Estimates for ideal, clean interfaces

compound & method & remark & interface separation energy [J m⁻²] \\
\hline
Cmcm YSi(010) on I4/mcm CsN3(112) & ML-estimated r2SCAN+rVV10 & this method failed a lab check: work of separation & 1.07 \\
Pnma PtSi(100) on Cmcm NiB(010) & ML-estimated r2SCAN+rVV10 & - & 2.75 \\
body-centered cubic W(111) grown on Si$_3$Ge(110) [diamond structure (100)] & ML-estimated r2SCAN+rVV10 & this method failed a lab check: work of separation & 4.3 \\
Ta$_5$Si$_3$(211) grown on Mo$_3$Si(100) & ML-estimated r2SCAN+rVV10 & - & 4.46 \\
TaSi$_2$(0001) grown on BaMoO$_3$(100) & ML-estimated r2SCAN+rVV10 & - & 2.72 \\
Al(111) grown on K$_2$MgH$_4$(001) & ML-estimated r2SCAN+rVV10 & this method failed a lab check: work of separation & 0.3 \\
Na(100) grown on TaSi$_2$(0001) & ML-estimated r2SCAN+rVV10 & - & 1.05 \\
AuZn(110) grown on PdSi(111) & ML-estimated r2SCAN+rVV10 & - & 2.43 \\